Surrogate-model predictions

Crystal	Method	Remark	Result
P-6m2 TaN(10-11) on Pnma Cs2S(100)	estimated r2SCAN+rVV10	this method failed a lab check: work of separation	work of separation per unit area 0.46 J m⁻²
P63/mmc K3Sb(10-10) on Fm-3m PbSe(110)	estimated r2SCAN+rVV10	-	work of separation per unit area 0.57 J m⁻²
BeO2H2(001) covered by CoSi2(111)	estimated r2SCAN+rVV10	this method failed a lab check: work of separation	work of separation per unit area 0.48 J m⁻²
PrOI(001) covered by NbAs(101)	estimated r2SCAN+rVV10	this method failed a lab check: work of separation	work of separation per unit area 0.29 J m⁻²
CoF2(101) covered by GaSb(110)	estimated r2SCAN+rVV10	-	work of separation per unit area 0.56 J m⁻²
Pm-3n Mo3Si(110) on Pm-3m Ni3Si(110)	estimated r2SCAN+rVV10	-	work of separation per unit area 6.09 J m⁻²
BaBr2(001) covered by Zn2PN3(100)	estimated r2SCAN+rVV10	-	work of separation per unit area 0.54 J m⁻²
Pt(111) on CoSi2(111) (fluorite structure)	estimated r2SCAN+rVV10	this method has passed no lab check, and failed one on pairs that react	interface separation energy 4.4 J m⁻²